Surrogate-model predictions

Calculations on a TiH$_{2}$(101)/PdCoO$_{2}$(0001) stack with ML-predicted r²SCAN+rVV10 yield a work of separation of 4.13 J/m².
With ML-predicted r²SCAN+rVV10, we obtain for a CuMnAs(001)/LaRh$_{2}$(110) stack a work of separation of 3.21 J/m².
Calculations on a PdCu$_{3}$(111)/NiAs(10$\bar{1}$0) stack with ML-predicted r²SCAN+rVV10 yield a work of separation of 2.24 J/m².
Calculations on a Co$_{2}$Si(001)/Sr$_{4}$P$_{2}$O(001) stack with ML-predicted r²SCAN+rVV10 (remark: this method failed a lab check: work of separation) yield a work of separation of 1.65 J/m².
Calculations on a Ca$_{2}$ZnN$_{2}$(001)/PdS$_{2}$(001) stack with ML-predicted r²SCAN+rVV10 yield a work of separation of 0.72 J/m².
With ML-predicted r²SCAN+rVV10, we obtain for an AlTi$_{4}$N$_{3}$(0001)/Ir(111) stack a work of separation of 6.38 J/m².
With ML-predicted r²SCAN+rVV10, we obtain for a ZnGeP$_{2}$(110)/PdS(101) stack a work of separation of 1.27 J/m².
With ML-predicted r²SCAN+rVV10, we obtain for a trigonal SiO$_{2}$(10$\bar{1}$0)/KAuO$_{2}$(011) stack a work of separation of 1.5 J/m².
Calculations on a BiOBr(001)/PtP$_{2}$(110) stack with ML-predicted r²SCAN+rVV10 yield a work of separation of 0.36 J/m².
Calculations on P-6m2 NbN(10-10) on P42/mnm V8N(110) with ML-predicted r²SCAN+rVV10 yield a work of separation of 4.39 J/m².
With ML-predicted r²SCAN+rVV10, we obtain for a Rh$_{2}$P(111)/Ir(111) stack a work of separation of 3.59 J/m².
With ML-predicted r²SCAN+rVV10, we obtain for a Ga(111)/MgAu(100) stack a work of separation of 1.82 J/m².
Calculations on an Ag$_{2}$F(01$\bar{1}$1)/La$_{2}$O$_{2}$Te(103) stack with ML-predicted r²SCAN+rVV10 (remark: this method failed a lab check: work of separation) yield a work of separation of 1.26 J/m².
Calculations on a Sc(0001) coating on BeAl$_{2}$O$_{4}$(101) with ML-predicted r²SCAN+rVV10 (remark: this method failed a lab check: a work of adhesion's change between two substrates) yield a work of separation of 2.32 J/m².
With ML-predicted r²SCAN+rVV10, we obtain for a NbSe$_{2}$(0001)/In(101) stack a work of separation of 0.93 J/m².
Calculations on a Pt(100)/trigonal La$_{2}$O$_{3}$(01$\bar{1}$1) stack with ML-predicted r²SCAN+rVV10 (remark: this method failed a lab check: work of separation) yield a work of separation of 1.51 J/m².